crystal & functional & remark & result \\
\hline
Ga0.0625In0.9375P/Ga0.875In0.125Sb heterostructure, pseudomorphic on InAs(110) & ML-HSE06 with spin–orbit coupling & this method failed a lab check & valence band offset of In0.9375Ga0.0625P with respect to In0.125Ga0.875Sb -0.95 eV \\
W5Si3/BP(001) contact & ML-r2SCAN meta-GGA & - & areal energy density of the interface 1.72 J m-2 \\